Surrogate-model predictions

Q: What does ML-HSE06 give for In substituting for Ga next to Li replacing a Ga atom in β-Ga2O3 (C2/m) (remark: shallow levels aren't counted)?
A: The -1/-2 level relative to the VBM is 1.63 eV.

Q: What does ML-HSE06 give for the N monovacancy immediately neighbouring an extra Mn atom between lattice sites in wurtzite AlN (remark: shallow levels aren't counted)?
A: The energy of the +2/+1 transition above the valence band top is 2.61 eV.

Task: estimate the estimated HSE06 result for the Mg_Zr-Cu_i complex in monoclinic ZrO2 (P21/c) (remark: shallow levels aren't counted).
Answer: transition level above valence band (+2/+1) 0.67 eV

Q: What does ML-estimated HSE06 give for an interstitial Ni atom paired with the Sr_Hf substitutional defect at nearest-neighbour distance in monoclinic HfO2 (remark: shallow levels aren't counted)?
A: The -1/-2 thermodynamic level (from VBM) is 3.76 eV.

Q: What does estimated HSE06 give for a complex of aluminum replacing a silicon atom and calcium on the silicon site in α-quartz SiO2 (P3221) (remark: shallow levels aren't counted)?
A: The thermodynamic +1/0 level above the valence band is 1.11 eV.

Q: What does estimated HSE06 give for substitutional Cd on the Ga sublattice next to O at an As site in zinc-blende GaAs (remark: shallow levels aren't counted)?
A: The energy of the 0/-2 transition above the valence band top is 1.32 eV.

Q: What does surrogate HSE06 give for Cl on C's site next to Sc on Si's site in 4H-SiC (remark: shallow levels aren't counted)?
A: The transition level above valence band (-1/-2) is 3.11 eV.

Q: What does estimated HSE06 give for a nearest-neighbor pair of a Sn atom occupying an Y site and a F atom occupying an O site in bixbyite Y2O3 (remark: shallow levels aren't counted)?
A: The energy of the 0/-2 transition above the valence band top is 5 eV.

Task: estimate the estimated HSE06 result for a complex of interstitial H and the Cl_i defect at nearest-neighbour separation in rutile SnO2 (remark: shallow levels aren't counted).
Answer: transition level above valence band (+2/0) 2.78 eV

Task: estimate the ML-predicted HSE06 result for the nearest-neighbour pair of the Y-on-Ga substitution and an empty Ga lattice site in alpha-GaN (remark: shallow levels aren't counted).
Answer: transition level above valence band (-1/-2) 1.8 eV

Q: What does estimated HSE06 give for the V_Mo-Cl_i complex in 2H-MoS2 (P63/mmc) (remark: shallow levels aren't counted)?
A: The transition level above valence band (0/-1) is 0.42 eV.

Task: estimate the ML-predicted HSE06 result for the Sr-on-Si substitution in the first coordination shell of Nb on the Hf sublattice in hafnon, HfSiO4 (remark: shallow levels aren't counted).
Answer: +1/0 level, VBM-referenced 1.65 eV